Machine-learning estimates for known or invented materials (not first-principles results).

When AgInGe$_{2}$S$_{6}$ (P321) is calculated with ML-r2SCAN and r2SCAN+rVV10, the static dielectric constant is 10.7.